# Neural-network predictions for real and hypothetical materials

| compound | space group | method | valence-band hole effective mass [m_e] |
|---|---|---|---|
| RbTaWO6 | Pnma | ML-DFT (r2SCAN) | 4.3 |
| CdGaF5 | C2/c | ML-DFT (r2SCAN) | 4.4 |